Estimated by a model fitted to DFT

Calculations on the 1NN complex of the Fe interstitial with La at a site normally held by Al in corundum (Al2O3) with surrogate HSE06 yield a neutral complex dissociation energy of 0.32 eV.
With ML-HSE06, we obtain for a complex of the Ni_i defect and one Se atom in place of a host O atom at nearest-neighbour separation in rock-salt MgO a pair binding energy for a Fermi level at the valence band's top of -1.45 eV.